Properties predicted by machine learning:

With ML-r2SCAN, we obtain for ScAg₂In in Pmmn an unscreened plasma frequency of 3.85 eV.

With ML-r2SCAN, we obtain for MgTiNiCu in F4̄3m an unscreened plasma frequency of 4.44 eV.

Calculations on Ca₃Fe₆Sn₄Ge₂ in I4/mmm with ML-r2SCAN yield an unscreened plasma frequency of 2.13 eV.

Calculations on MgRu₂Zn in R3m with ML-r2SCAN yield an unscreened plasma frequency of 4.14 eV.